Properties predicted by machine learning for materials that may not exist (not calculations):

Within ML-r²SCAN, VCrSi4 (vanadium chromium silicide) [C2/m] is found to have an elastic constant (C11) of 398 GPa.